Estimates, from a fitted model

For each compound: ML-estimated lattice thermal conductivity [W/(m K)]; ML-estimated heat of formation [eV/atom]; ML-estimated Debye characteristic temperature [K]
lithium carbide (LiC₂): 15.6 0.02 519
Be₂BiSBr₅: 0.80 -0.96 156
bismuth phosphide (Bi₂.₄₇P₁.₅₃): 2.23 0.00 158
LaPd6: 3.56 -0.46 283
Sn2TeS: 0.79 -0.39 182
barium erbium sodium selenide (BaErNaSe₃): 2.00 -2.03 220
terbium tin silicide (TbSnSi₂) (Fm-3m): 3.45 -0.45 289
PdGeSb: 4.51 -0.36 267